crystal & theory & remark & electron barrier from the first layer into the second [eV] \\
\hline
potassium tantalate/Ba$_x$Sr$_{1-x}$TiO$_3$ (x = 0.5) on PbSnO$_3$(001) & an ML model of a dielectric-dependent hybrid+SOC & this method failed a lab check & -0.18 \\
β-(Al$_x$Ga$_{1-x}$)$_2$O$_3$ (x = 0.375)/β-Al$_{1.25}$In$_{0.25}$Ga$_{0.5}$O$_3$ on β-Al$_{1.25}$Ga$_{0.75}$O$_3$(001) & an ML model of a dielectric-dependent hybrid+SOC & this method failed a lab check & -0.05 \\
KTa$_x$Nb$_{1-x}$O$_3$ (x = 0.5)/yttrium scandate on GdScO$_3$(001) & an ML model of a dielectric-dependent hybrid+SOC & this method failed a lab check & 3.36 \\
β-Al$_x$In$_{1-x}$GaO$_3$ (x = 0.75)/β-Al$_{0.75}$In$_{0.5}$Ga$_{0.75}$O$_3$ on β-Al$_{0.75}$Ga$_{1.25}$O$_3$($\bar{2}$01) & an ML model of a dielectric-dependent hybrid+SOC & this method failed a lab check & -0.36 \\
β-Al0.25Ga1.75O3/β-Lu2O3 on β-Al0.75Ga1.25O3(−201) & an ML model of a dielectric-dependent hybrid+SOC & this method failed a lab check & 1.58 \\
yttrium orthoaluminate/AgNb$_x$Sb$_{1-x}$O$_3$ (x = 0.25) on Sr$_{0.5}$Pb$_{0.5}$TiO$_3$(001) & an ML model of a dielectric-dependent hybrid+SOC & this method failed a lab check & -4.03 \\
β-Al0.75In0.25GaO3/β-Al1.5Ga0.5O3 on β-In0.25Ga1.75O3(010) & an ML model of a dielectric-dependent hybrid+SOC & this method failed a lab check & 0.87 \\
strontium stannate/lanthanum scandate on BaSn$_{0.5}$Ge$_{0.5}$O$_3$(001) & an ML model of a dielectric-dependent hybrid+SOC & this method failed a lab check & 2.43 \\
barium titanate/NaTa$_x$Sb$_{1-x}$O$_3$ (x = 0.25) on Na$_{0.5}$Ag$_{0.5}$NbO$_3$(001) & an ML model of a dielectric-dependent hybrid+SOC & this method failed a lab check & 0.07 \\
β-Al$_{1.25}$In$_{0.25}$Ga$_{0.5}$O$_3$/β-(Al$_x$Ga$_{1-x}$)$_2$O$_3$ (x = 0.375) on β-Al$_{0.5}$In$_{0.25}$Ga$_{1.25}$O$_3$(010) & an ML model of a dielectric-dependent hybrid+SOC & this method failed a lab check & 0.02 \\
LaAl$_x$Sc$_{1-x}$O$_3$ (x = 0.25)/BaSn$_x$Ti$_{1-x}$O$_3$ (x = 0.25) on Sr$_{0.5}$Pb$_{0.5}$Zr$_{0.75}$Ge$_{0.25}$O$_3$(001) & an ML model of a dielectric-dependent hybrid+SOC & this method failed a lab check & -2.78 \\
Ca$_{0.5}$Pb$_{0.5}$Zr$_{0.75}$Sn$_{0.25}$O$_3$/lead zirconate on PrScO$_3$(001) & an ML model of a dielectric-dependent hybrid+SOC & this method failed a lab check & -1.22 \\
lead hafnate/La$_x$Y$_{1-x}$ScO$_3$ (x = 0.5) on Ba$_{0.5}$Sr$_{0.5}$TiO$_3$(001) & an ML model of a dielectric-dependent hybrid+SOC & this method failed a lab check & 2.55 \\
β-(Al$_x$Ga$_{1-x}$)$_2$O$_3$ (x = 0.75)/β-AlIn$_x$Ga$_{1-x}$O$_3$ (x = 0.25) on β-Ga$_2$O$_3$($\bar{2}$01) & an ML model of a dielectric-dependent hybrid+SOC & this method failed a lab check & -0.56 \\
PbSn$_x$Ti$_{1-x}$O$_3$ (x = 0.5)/lanthanum gallate on NdGaO$_3$(001) & an ML model of a dielectric-dependent hybrid+SOC & this method failed a lab check & 1.71 \\
potassium tantalate/lanthanum scandate on LaInO$_3$(001) & an ML model of a dielectric-dependent hybrid+SOC & this method failed a lab check & 2.46 \\
Ba$_x$Sr$_{1-x}$HfO$_3$ (x = 0.5)/K$_x$Ag$_{1-x}$NbO$_3$ (x = 0.5) on YLuO$_3$(001) & an ML model of a dielectric-dependent hybrid+SOC & this method failed a lab check & -2.61 \\
LaGa$_x$Sc$_{1-x}$O$_3$ (x = 0.75)/K$_{0.5}$Ag$_{0.5}$Nb$_{0.75}$Sb$_{0.25}$O$_3$ on BaZrO$_3$(001) & an ML model of a dielectric-dependent hybrid+SOC & this method failed a lab check & -2.93 \\
β-(In$_x$Ga$_{1-x}$)$_2$O$_3$ (x = 0.25)/β-Al$_x$In$_{1-x}$GaO$_3$ (x = 0.5) on β-Al$_{1.5}$Ga$_{0.5}$O$_3$(010) & an ML model of a dielectric-dependent hybrid+SOC & this method failed a lab check & 0.41 \\
KTa$_x$Nb$_{1-x}$O$_3$ (x = 0.75)/SrHf$_x$Ti$_{1-x}$O$_3$ (x = 0.25) on GdScO$_3$(001) & an ML model of a dielectric-dependent hybrid+SOC & this method failed a lab check & 0.33 \\
β-Al$_x$In$_{1-x}$GaO$_3$ (x = 0.5)/β-(Al$_x$In$_{1-x}$)$_2$O$_3$ (x = 0.75) on β-Al$_{1.25}$Ga$_{0.75}$O$_3$(010) & an ML model of a dielectric-dependent hybrid+SOC & this method failed a lab check & 0.99 \\
Sr$_x$Ca$_{1-x}$SnO$_3$ (x = 0.5)/LaAl$_x$Sc$_{1-x}$O$_3$ (x = 0.25) on SrHf$_{0.5}$Ge$_{0.5}$O$_3$(001) & an ML model of a dielectric-dependent hybrid+SOC & this method failed a lab check & 2.33 \\
LaAl0.5Sc0.5O3/KTaO3 on GdScO3(001) & an ML model of a dielectric-dependent hybrid+SOC & this method failed a lab check & -2.69 \\
Ba$_x$Pb$_{1-x}$TiO$_3$ (x = 0.5)/CaHf$_x$Sn$_{1-x}$O$_3$ (x = 0.25) on NaNbO$_3$(001) & an ML model of a dielectric-dependent hybrid+SOC & this method failed a lab check & 1.72 \\